Estimates for ideal, clean interfaces

HfZrO4(001) [P-1] [baddeleyite (001)] on a ZrO2(100) [Pca2_1] substrate | ML-r2SCAN+rVV10 | work of separation: 3.48 J/m²
P63/mmc CuAlO2(10-10) on I-4 ZnIn2Se4(100) | ML-r2SCAN+rVV10 | work of separation: 0.67 J/m²